Properties predicted by machine learning for materials that may not exist:

| crystal | symmetry | functional | ε2 at 1 eV excluding the intraband (Drude) term |
|---|---|---|---|
| Nb4VZn | P-3m1 | ML-DFT (r2SCAN) | 58 |
| Cu2Hf2IrNiZn2 | P-4m2 | ML-DFT (r2SCAN) | 34 |
| Ga5GePd5SiSn2 | R3m | ML-DFT (r2SCAN) | 31 |
| SrIr2In9 | P6/mmm | ML-DFT (r2SCAN) | 26 |
| Cr7Ge5Hf2Ru4Y | Cc | ML-DFT (r2SCAN) | 32 |
| Ba2GaGe4Rh | Amm2 | ML-DFT (r2SCAN) | 27 |
| Pd2RhS6 | C2/m | ML-r2SCAN+rVV10 | 14 |
| LaAl9Co2Pt13 | P2/m | ML-DFT (r2SCAN) | 42 |
| CuMgS2 | Pmn2_1 | ML-DFT (r2SCAN) | 6 |
| ScAlGa6Co4Cu | P3m1 | ML-DFT (r2SCAN) | 33 |
| AlPtSe | P3m1 | ML-DFT (r2SCAN) | 8 |
| PtRh2Al8 | Immm | ML-DFT (r2SCAN) | 31 |